PtSnS4 [P2/m]
functional: ML-r²SCAN+rVV10
predicted aV (lowest direct gap): 3.46 eV

Ce2Te4O11 [C2/c]
functional: ML-r²SCAN+U
predicted aV (lowest direct gap): 4.39 eV